Estimates for ideal, clean interfaces

At the estimated r2SCAN+rVV10 level, ThN(100) grown on ErMg(110) shows a work of separation of 2.01 J/m².
According to estimated r2SCAN+rVV10, P63/mmc Ho(0001) on P-6m2 WC(10-11) has a work of separation of 3.82 J/m².
According to estimated r2SCAN+rVV10, P63/mmc C(0001) on I-42m Cu2HgGeS4(110) (remark: this method failed a lab check: work of separation) has a work of separation of 0.25 J/m².
At the estimated r2SCAN+rVV10 level, Pm-3n Mo3Ga(111) on P63/mmc NbSe2(0001) shows a work of separation of 2.53 J/m².
According to estimated r2SCAN+rVV10, CoGe(100) grown on TiSi2(010) [Cmcm] has a work of separation of 3.57 J/m².
At the estimated r2SCAN+rVV10 level, ZnGa2Se4(100) grown on Li2O(111) shows a work of separation of 0.19 J/m².
At the estimated r2SCAN+rVV10 level, Si2N2O(110) grown on Sr2B2O5(100) shows a work of separation of 1.53 J/m².
According to estimated r2SCAN+rVV10, Pt(111) grown on Mo5Ge3(100) has a work of separation of 3.63 J/m².
According to estimated r2SCAN+rVV10, Ti5Se4(110) grown on ZrMo2O8(20-1) (remark: this method failed a lab check: work of separation) has a work of separation of 1.56 J/m².
According to estimated r2SCAN+rVV10, Bi(01-12) grown on TaIr3(110) has a work of separation of 3.11 J/m².
According to estimated r2SCAN+rVV10, the Zr(0001)/NbC(110) interface (remark: this method has passed no lab check, and failed one on pairs that react) has a work of separation of 5.03 J/m².
At the estimated r2SCAN+rVV10 level, Pbcn MgNb2O6(100) on Pbam Ca2SnO4(010) shows a work of separation of 2.18 J/m².